Estimates for ideal, clean interfaces

cubic RbAu (110)/tetragonal Th2N2Te (103) stack by ML-predicted r2SCAN+rVV10 => interfacial work of separation 0.66 J m-2
trigonal PtSe2 (0001)/hexagonal GaS (0001) stack by ML-predicted r2SCAN+rVV10 (remark: this method failed a lab check: work of separation) => interfacial work of separation 0.33 J m-2
A15 Cr3Si (110)/tetragonal TaTe4 (100) stack by ML-predicted r2SCAN+rVV10 => interfacial work of separation 2.75 J m-2
Fm-3m Cu(100) on P4/mmm CoPt(100) by ML-predicted r2SCAN+rVV10 => interfacial work of separation 3.46 J m-2
hexagonal Re (0001)/HfO2 (001) (Pbca) stack by ML-predicted r2SCAN+rVV10 (remark: this method failed a lab check: work of separation) => interfacial work of separation 1.84 J m-2
hexagonal NbSi2 (10-10)/cubic NaCl (100) stack by ML-predicted r2SCAN+rVV10 (remark: this method failed a lab check: work of separation) => interfacial work of separation 0.79 J m-2
cubic NiAl (110)/cubic LaNi2 (100) stack by ML-predicted r2SCAN+rVV10 => interfacial work of separation 2.94 J m-2
F-43m NdPdBi(100) on R-3c AlF3(01-12) by ML-predicted r2SCAN+rVV10 => interfacial work of separation 0.84 J m-2
K(110) on Al2O3(01−12) (corundum structure) by ML-predicted r2SCAN+rVV10 (remark: this method failed a lab check: a work of adhesion's change between two substrates) => interfacial work of separation 0.46 J m-2
monoclinic Co2Al9 (101)/cubic Mo3Si (111) stack by ML-predicted r2SCAN+rVV10 => interfacial work of separation 4.32 J m-2
trigonal Ti6O (0001)/hexagonal BN (0001) stack by ML-predicted r2SCAN+rVV10 (remark: this method failed a lab check: work of separation) => interfacial work of separation 0.54 J m-2
monoclinic Sr2Ru3O10 (100)/hexagonal MoSe2 (0001) stack by ML-predicted r2SCAN+rVV10 (remark: this method failed a lab check: work of separation) => interfacial work of separation 0.39 J m-2
tetragonal CaMoO4 (001)/monoclinic InTaO4 (110) stack by ML-predicted r2SCAN+rVV10 => interfacial work of separation 0.87 J m-2
trigonal SnS2 (0001)/cubic InSb (110) stack by ML-predicted r2SCAN+rVV10 => interfacial work of separation 0.21 J m-2
α-Pt2Si (112)/pyrite-type CuS2 (100) stack by ML-predicted r2SCAN+rVV10 => interfacial work of separation 1.24 J m-2
cubic AgBr (110)/rhombohedral NaErS2 (10-14) stack by ML-predicted r2SCAN+rVV10 => interfacial work of separation 0.71 J m-2